Estimates, from a fitted model

Right, the ML-estimated hardness of ZnSn is 1.04 gigapascals.